ML-r²SCAN+D3 predicts that amorphous GeSeS (atomic ratio Ge:Se:S = 10:54:36) (remark: a learned potential made the glass) has an E_form of -0.01 eV/atom.
ML-r²SCAN+D3 predicts that amorphous SbTeSeS (atomic ratio Sb:Te:Se:S = 11:7:58:24) (remark: a learned potential made the glass) has an E_form of 0.03 eV/atom.
ML-r²SCAN+D3 predicts that amorphous GeAsTeSe (atomic ratio Ge:As:Te:Se = 34:15:37:14) (remark: a learned potential made the glass) has an E_form of 0.03 eV/atom.
ML-r²SCAN+D3 gives amorphous Si11Te89 (remark: a learned potential made the glass) an E_form of 0.09 eV/atom.
ML-r2SCAN gives amorphous As56Al36Mg8 oxide (remark: a learned potential made the glass) an E_form of -2.42 eV/atom.
ML-r²SCAN+D3 predicts that amorphous GeAsS (atomic ratio Ge:As:S = 17:25:58) (remark: a learned potential made the glass) has an E_form of -0.16 eV/atom.
ML-r²SCAN+D3 predicts that amorphous SbTeSe (atomic ratio Sb:Te:Se = 18:19:63) (remark: a learned potential made the glass) has an E_form of -0.02 eV/atom.
ML-r2SCAN predicts that amorphous Al73Si22Y5 oxide (remark: a learned potential made the glass) has an E_form of -3.11 eV/atom.
ML-r2SCAN gives amorphous Si–Mg–Y–O–N (28.6 at.% Si, 8.9 at.% Mg, 2.8 at.% Y, 38.2 at.% O and 21.5 at.% N) (remark: a learned potential made the glass) an E_form of -2.25 eV/atom.
ML-r2SCAN gives amorphous Si–Y–Mg–O–N (24.5 at.% Si, 9.5 at.% Y, 2.6 at.% Mg, 59 at.% O and 4.4 at.% N) (remark: a learned potential made the glass) an E_form of -2.99 eV/atom.
ML-r²SCAN+D3 gives amorphous As42Si15S29Se14 (remark: a learned potential made the glass) an E_form of -0.20 eV/atom.
ML-r2SCAN gives amorphous La–Si–Y–O (14.2 at.% La, 13.1 at.% Si, 10.1 at.% Y and 62.6 at.% O) (remark: a learned potential made the glass) an E_form of -3.47 eV/atom.